Estimates, from a fitted model

ML-estimated C_44 [GPa]:
AgBiBr₆Rb₂ 7.7
B₁₂Pr [Fm3̄m] 210
CsF₃Mg 23
BrLiO₃ 18
Al₃Cd₃P₅ 35
Yb0.25La0.75 20
Sc2BF9 14
MoNbTa 54
Mo₃Sb₄.₂₆Te₂.₇₄ 69
Cu₉.₃₅₁₂Ni₀.₁₉₀₈Pd₀.₄₄₂Sn₃.₀₁₆ 48
Sn₀.₈₈Ce₀.₁₂O₂ 80
CaB12 [Fm-3m] 180
CaCl₇CsOs 9
pyrochlore O₇Tb₂Zr₂ 90
Zr₀.₄Os₀.₆Br₃.₁ 9
Ta₀.₂₃Mn₂.₇₇ 110
Nb₀.₈₇Pd₀.₁₃ 42
Co₂O 45
Co₄Eu 48
B₂₀Co₂Dy 170
Ag₂Au₁₁ 42
In₇S₃ 25
Tb₀.₄Pr₀.₆ 17
Si0.1425Ge0.8075O 31